# Learned estimates of DFT results for materials that may not exist

When F on O's site in La2(SeO3)3 (Pnma) is calculated with ML-DD-RSH-CAM (remark: further charges may be stable), the (0/+1) charge transition level above the VBM is 3.0 eV.

When Ge replacing Cd in ordered CdTe0.25Se0.75 (Pmm2) is calculated with ML-DFT-HSE06 (remark: further charges may be stable), the (0/+1) charge transition level above the VBM is 1.0 eV.

We ran ML-DFT-HSE06 on Y replacing K in RbKS (Pnma) (remark: further charges may be stable) and found that its (0/+1) charge transition level above the VBM is 3.4 eV.

We ran ML-r2SCAN+rVV10 with HSE06 band edges on Ni replacing Li in β-NaFeO2-type lithium indium diselenide (remark: further charges may be stable) and found that its (0/+1) charge transition level above the VBM is 1.5 eV.

When Se replacing As in Ge2SiAs3 (C2/m) is calculated with ML-DFT-HSE06 (remark: further charges may be stable), the (0/+1) charge transition level above the VBM is 1.1 eV.

We ran ML-r2SCAN with HSE06 band edges on an Al vacancy in Zr2Pd2AlBi (I-42d) (remark: further charges may be stable) and found that its (0/+1) charge transition level above the VBM is 0.4 eV.

When F replacing S in Er2HfS5 (Pnma) is calculated with ML-DFT-HSE06 (remark: further charges may be stable; 4f levels left out), the (0/+1) charge transition level above the VBM is 2.1 eV.

We ran ML-r2SCAN with HSE06 band edges on O replacing N in H23C7IBrN4 (P63) (remark: further charges may be stable) and found that its (0/+1) charge transition level above the VBM is 2.6 eV.